Surrogate-model predictions

Task: estimate the ML-estimated r2SCAN result for As interstitial migration in θ-aluminium oxide (space group #12) (3+ charge state).
Answer: migration barrier 1.23 eV